Properties predicted by machine learning for real and hypothetical materials (not first-principles results):

We ran ML-r²SCAN on the titanium scandium silicide Ti2ScSi6 in No. 21 and found that its ΔHf is -0.53 eV per atom.
We ran ML-r²SCAN on the (100) surface of Zr4AgAu3 intermetallic in No. 99 and found that its work function is 3.67 eV.
When TlSrBiTeO6 in No. 216 is calculated with ML-HSE, the estimated band-gap energy is 2.79 eV.
When amorphous boron calcium tin oxide (Ca/(B+Ca+Sn) = 0.33, Sn/(B+Ca+Sn) = 0.13) is calculated with ML-r2SCAN+rVV10 (remark: a learned potential made the glass), the energy of formation is -2.71 eV per atom.
When the (10-11) surface of Sr5Nb2Te2O16 in P31 (from the bulk band edges) is calculated with ML-r²SCAN, the ionisation energy is 5.88 eV.
When the Nd2Ti2O5S2(001) surface in No. 139 (from the bulk band edges) is calculated with ML-r²SCAN (remark: 4f levels left out), the ionisation energy is 6.43 eV.
When K3LiSi4 in R-3 is calculated with ML-r²SCAN, the mh is 2.35 m_e.
We ran ML-r²SCAN on an isolated Cu solute atom in rhodium metal (Rh) and found that its enthalpy of solution from the pure element is 0.30 eV.
When In5Fe2Ir10Pt in P-43m is calculated with ML-r²SCAN, the estimated band-gap energy is 0.00 eV.
We ran ML-r²SCAN on V2ZnGe3 in P1 and found that its estimated band-gap energy is 0.00 eV.
When Si0.65625Ge0.34375/Si0.25Ge0.75 on Si0.5Ge0.5(001) is calculated with ML-HSE06 + spin-orbit coupling (remark: this method failed a lab check), the valence band step from Si0.25Ge0.75 to Si0.65625Ge0.34375 is -0.36 eV.
When the junction between SiGe (Ge fraction 0.65625) and SiSn (Sn fraction 0.09375) on Si0.53125Ge0.46875(110) is calculated with ML-HSE06 + spin-orbit coupling (remark: this method failed a lab check), the valence band step from Si0.90625Sn0.09375 to Si0.34375Ge0.65625 is 0.28 eV.
We ran an ML model of a dielectric-dependent hybrid + spin-orbit coupling on LaLuO3/Ba0.5Sr0.5Zr0.75Sn0.25O3 on K0.5Ag0.5TaO3(001) (remark: this method failed a lab check) and found that its valence band step from Ba0.5Sr0.5Zr0.75Sn0.25O3 to LaLuO3 is 1.04 eV.
When Ca2YGa6 intermetallic in No. 191 is calculated with ML-r²SCAN, the free-carrier plasma frequency is 4.04 eV.
We ran ML-r2SCAN+rVV10 on AgNi2GaSe4 in Pmn21 and found that its isotopically pure average lattice thermal conductivity at 300 K (r2SCAN, BTE) is 1.61 W/(m K).
When the barium gold gallium sulfide BaAu3GaS4 in No. 7 is calculated with ML-r²SCAN, the CBM effective mass is 0.49 m_e.